Surrogate-model predictions

Calculations on a nearest-neighbor pair of Cu substituting for Zr and As at a Zr site in Hf0.5Zr0.5O2 in hafnia's polar orthorhombic form, with Hf and Zr in alternate (001) planes with ML-estimated HSE06 (remark: shallow levels aren't counted) yield a thermodynamic -1/-2 level above the valence band of 2.89 eV.

With ML-estimated HSE06, we obtain for the 1NN complex of substitutional Li on the B site with Nb substituting for B in h-BN (remark: shallow levels aren't counted) a transition level above valence band (0/-1) of 3.41 eV.

With estimated HSE06, we obtain for substitutional Fe on the Ti sublattice beside substitutional B on the Sr sublattice in tetragonal SrTiO3 [I4/mcm] (remark: shallow levels aren't counted) a +2/+1 level, VBM-referenced of 0.85 eV.

With estimated HSE06, we obtain for the F_S-Mg_Mo complex in 2H-MoS2 (remark: shallow levels aren't counted) a thermodynamic 0/-1 level above the valence band of 0.21 eV.

Calculations on Na on C's site next to interstitial F in diamond with ML-estimated HSE06 (remark: shallow levels aren't counted) yield a 0/-1 ionization level above the VBM of 2.23 eV.

With ML-HSE06, we obtain for a C-for-O substitution complexed with interstitial vanadium in m-hafnia (remark: shallow levels aren't counted) a (3+/1+) level relative to the valence band maximum of 2.26 eV.

Calculations on the nearest-neighbour configuration of substitutional Hf on the Ge site and the Ba_Ge substitutional defect in alpha-quartz GeO2 [P3121] with surrogate HSE06 (remark: shallow levels aren't counted) yield a transition level above valence band (+2/+1) of 0.84 eV.

Calculations on an empty In lattice site and one Ti atom in place of a host In atom on neighbouring sites in In0.5Ga0.5As, with In and Ga in alternate (001) planes (the real alloy is mostly random) with ML-predicted HSE06 (remark: shallow levels aren't counted) yield a transition level for -1/-2 relative to the VBM of 0.56 eV.